Estimates for ideal, clean interfaces

surrogate r2SCAN+rVV10 run on TaN(100) (Fm3̄m)/SrZn₂As₂(0001) (P3̄m1) (remark: this method failed a lab check: work of separation) finished: separation work = 1.22 J/m²
surrogate r2SCAN+rVV10 run on ScPt₃(100) (Pm3̄m)/Ga(001) (Cmce) finished: separation work = 3.74 J/m²
surrogate r2SCAN+rVV10 run on Co₂MnGa(110) (Fm3̄m)/NbRh₃(110) (Pm3̄m) finished: separation work = 4.49 J/m²
surrogate r2SCAN+rVV10 run on Tl(0001) (P6₃/mmc)/MoC(101̄0) (P6̄m2) finished: separation work = 1.58 J/m²
surrogate r2SCAN+rVV10 run on Pm-3m MgPd(100) on Fm-3m TbAs(100) finished: separation work = 1.95 J/m²
surrogate r2SCAN+rVV10 run on Au(001) in contact with Ni₂B(101) (CuAl2 type) (remark: this method has passed no lab check, and failed one on pairs that react) finished: ideal work of separation (W_sep) = 3.03 J/m²
surrogate r2SCAN+rVV10 run on TaSi₂(101̄0) (P6₄22)/LuNbO₄(221̄) (C2/c) (remark: this method failed a lab check: work of separation) finished: separation work = 1.6 J/m²
surrogate r2SCAN+rVV10 run on NbAu₂(101̄0) (P6/mmm)/BaAg₂(011) (Imma) finished: separation work = 2.17 J/m²
surrogate r2SCAN+rVV10 run on ZrGe(010) (Pnma)/MoC(101̄0) (P6̄m2) finished: separation work = 3.39 J/m²
surrogate r2SCAN+rVV10 run on P63/mmc Zr3Al3C5(0001) on P6322 Ni3N(10-11) finished: separation work = 4.12 J/m²
surrogate r2SCAN+rVV10 run on VH₂(111) (Fm3̄m)/LaAlO₃(110) (Pm3̄m) (remark: this method failed a lab check: work of separation) finished: separation work = 1.23 J/m²
surrogate r2SCAN+rVV10 run on I41/amd Mo2N(101) on Fm-3m Al(100) finished: separation work = 3.9 J/m²
surrogate r2SCAN+rVV10 run on Bi₂Ir₂O₇(110) (Fd3̄m)/KI(110) (Fm3̄m) (remark: this method failed a lab check: work of separation) finished: separation work = 0.7 J/m²
surrogate r2SCAN+rVV10 run on Ir(001) on MgF2(101) (rutile structure) (remark: this method failed a lab check: a work of adhesion's change between two substrates) finished: ideal work of separation (W_sep) = 0.74 J/m²
surrogate r2SCAN+rVV10 run on Pt₂Si(101) (I4/mmm)/HfTe₅(010) (Cmcm) finished: separation work = 0.87 J/m²
surrogate r2SCAN+rVV10 run on VN(100) (Fm3̄m)/YB₂(101̄0) (P6/mmm) finished: separation work = 3.07 J/m²
surrogate r2SCAN+rVV10 run on VN(100) (Fm3̄m)/Ca₂SnO₄(111) (Pbam) (remark: this method failed a lab check: work of separation) finished: separation work = 1.34 J/m²
surrogate r2SCAN+rVV10 run on CuInSe₂(110) (I4̄2d)/MgSiAs₂(001) (I4̄2d) finished: separation work = 0.83 J/m²
surrogate r2SCAN+rVV10 run on Sr₃P₂O₈(0001) (R3̄m)/SmSF(001) (P4/nmm) finished: separation work = 0.41 J/m²
surrogate r2SCAN+rVV10 run on Ta₃Al₂C(110) (P4₁32)/Cu(110) (Fm3̄m) finished: separation work = 3.97 J/m²
surrogate r2SCAN+rVV10 run on CoGa(111) (Pm3̄m)/ZrW₂(111) (Fd3̄m) finished: separation work = 5.24 J/m²
surrogate r2SCAN+rVV10 run on P63/mmc Ti3SiC2(0001) on P63mc CdS(0001)A (remark: this method failed a lab check: work of separation) finished: separation work = 3.54 J/m²
surrogate r2SCAN+rVV10 run on TaN(112̄0) (P6̄m2)/Ti₉Se₂(010) (Pbam) finished: separation work = 3.11 J/m²
surrogate r2SCAN+rVV10 run on Fd-3m YPt2(111) on I4/mmm Y2BiO2(001) finished: separation work = 3.15 J/m²
surrogate r2SCAN+rVV10 run on ZrTe(101̄1) (P6̄m2)/Ni₃Si(100) (Pm3̄m) finished: separation work = 3.61 J/m²
surrogate r2SCAN+rVV10 run on LiPb(101̄1) (R3̄m)/ThRh₃(100) (Pm3̄m) finished: separation work = 3.14 J/m²
surrogate r2SCAN+rVV10 run on Pm-3m YZn(111) on Pnma Sn2S3(001) (remark: this method failed a lab check: work of separation) finished: separation work = 3.63 J/m²
surrogate r2SCAN+rVV10 run on VTc(111) (Pm3̄m)/TiSi₂(010) (Fddd) finished: separation work = 4.82 J/m²
surrogate r2SCAN+rVV10 run on Ni₃C(011̄2) (R3̄c)/Ti₂GaN(0001) (P6₃/mmc) finished: separation work = 5.19 J/m²
surrogate r2SCAN+rVV10 run on LuIr₂(111) (Fd3̄m)/W₂C(010) (Pbcn) finished: separation work = 4.9 J/m²
surrogate r2SCAN+rVV10 run on Ni₃P(110) (I4̄)/AgI(100) (F4̄3m) (remark: this method failed a lab check: work of separation) finished: separation work = 0.89 J/m²
surrogate r2SCAN+rVV10 run on Im-3m W(110) on R-3c AlF3(10-14) (remark: this method failed a lab check: work of separation) finished: separation work = 0.82 J/m²